Estimates from a network trained on simulations for materials that may not exist (not calculations)

1. half-Heusler LiCdSb: ML-r²SCAN electronic part of the relative permittivity at the r²SCAN level 13.1
2. monoclinic La2WSe6 [C2/c, No. 15]: ML-r²SCAN high-frequency dielectric constant ε∞ 9.9
3. tetragonal Ba13La4Al6O28 [I4/mmm, No. 139]: ML-r²SCAN high-frequency dielectric constant ε∞ 3.74
4. monoclinic Na3TiO4 [P2_1/c, No. 14]: ML-HSE high-frequency dielectric constant ε∞ 2.60
5. Sr3Al5Ge3Te2H5 [Pca21]: ML-r²SCAN high-frequency dielectric constant ε∞ 8.5
6. orthorhombic Ca3GeSe2S2 [Pmn2_1, No. 31]: ML-HSE high-frequency dielectric constant ε∞ 7.22
7. delta-Al(OH)3: ML-r²SCAN high-frequency dielectric constant ε∞ 2.67
8. monoclinic K4Si3Ag2O9 [C2, No. 5]: ML-r²SCAN electronic part of the relative permittivity at the r²SCAN level 2.78
9. monoclinic Fr2ZrMoO6 [P2_1/c, No. 14]: ML-r²SCAN electronic part of the relative permittivity at the r²SCAN level 4.64
10. monoclinic CuCdGaS3 [Cm, No. 8]: ML-r²SCAN high-frequency dielectric constant ε∞ 7.17
11. triclinic Mg3B36CN6 [P1, No. 1]: ML-r²SCAN high-frequency dielectric constant ε∞ 6.91
12. monoclinic RbY6Cr3SbO20 [C2/c, No. 15]: ML-r²SCAN high-frequency dielectric constant ε∞ 4.30
13. ZnBeSi2N4 [Pna21]: ML-HSE high-frequency dielectric constant ε∞ 4.38
14. monoclinic LiCaGaSe3 [P2_1/c, No. 14]: ML-PBE0 high-frequency dielectric constant ε∞ 5.07
15. orthorhombic Ca4InSbO8 [Cmmm, No. 65]: ML-HSE high-frequency dielectric constant ε∞ 3.40
16. Ga2HgTe2Se5 [I-4]: ML-r²SCAN electronic part of the relative permittivity at the r²SCAN level 10.2
17. orthorhombic K5Ta2SiAsS15 [C222_1, No. 20]: ML-r²SCAN electronic part of the relative permittivity at the r²SCAN level 4.26
18. trigonal Mg2SnI6 [P-31m, No. 162]: ML-HSE high-frequency dielectric constant ε∞ 4.78
19. Sn4Se3S [Pm]: ML-HSE high-frequency dielectric constant ε∞ 13.7
20. CaCu2O4 [I41/a]: ML-r²SCAN high-frequency dielectric constant ε∞ 7.97
21. orthorhombic HgBeSe2 [Pna2_1, No. 33]: ML-r²SCAN electronic part of the relative permittivity at the r²SCAN level 7.67
22. tetragonal Ga4C2SeTe [I-4, No. 82]: ML-r²SCAN high-frequency dielectric constant ε∞ 9.4
23. monoclinic GePTeO5N [Cc, No. 9]: ML-r²SCANh high-frequency dielectric constant ε∞ 3.53
24. trigonal SrAs2O6 [P-31m, No. 162]: ML-HSE high-frequency dielectric constant ε∞ 3.15